NbPtGa (space group F-43m), (110) surface | ML-r2SCAN meta-GGA | surface energy 2.38 J m-2
(221)-oriented AlAuV6 surface (space group Pm-3, No. 200) | ML-r2SCAN meta-GGA | surface energy 2.39 J m-2
Al6TeO12 (space group P-1), (01-1) surface | ML-r2SCAN meta-GGA | surface energy 1.47 J m-2
(010)-oriented ordered Al1.5Ga1.5Sn5 surface (space group Pmm2, No. 25) | ML-r2SCAN+rVV10 | surface energy 0.77 J m-2
V2BeGe3 (space group C2221), (021) surface | ML-r2SCAN meta-GGA | surface energy 1.65 J m-2
GeS2 (space group F-43m), (110) surface | ML-r2SCAN+rVV10 | surface energy 0.33 J m-2
(10-10)-oriented Ga2InF9 surface (space group P321, No. 150) | ML-r2SCAN meta-GGA | surface energy 0.78 J m-2
(110)-oriented SnZnP2 surface (space group I-42d, No. 122) | ML-r2SCAN+rVV10 | surface energy 0.97 J m-2
(0001)-oriented WPdMgO6 surface (space group P312, No. 149) | ML-r2SCAN meta-GGA | surface energy 0.71 J m-2
(100)-oriented ZnH surface (space group Fm-3m, No. 225) | ML-r2SCAN meta-GGA | surface energy 0.22 J m-2
(114)-oriented ZrMgCs2O4 surface (space group I-4, No. 82) | ML-r2SCAN meta-GGA | surface energy 0.73 J m-2
(10-10)-oriented InPbTlBr6 surface (space group P-31c, No. 163) | ML-r2SCAN+rVV10 | surface energy 0.18 J m-2